# Estimates from a network trained on simulations for real and hypothetical materials

With ML-r²SCAN, we obtain for ZnIn3Ga4Fe8Rh16 in Pmc21 a bulk elastic modulus of 203 GPa.

With ML-r2SCAN+rVV10, we obtain for lithium aluminum carbide (Li2AlC3) in P-3m1 a bulk elastic modulus of 99 GPa.

Calculations on W8VBa4LiB4O28 in Fmm2 with ML-GGA-PBEsol yield a bulk elastic modulus of 143 GPa.

Calculations on Hf2Ga3Pd10Au17 intermetallic in R-3m with ML-r²SCAN yield a bulk elastic modulus of 158 GPa.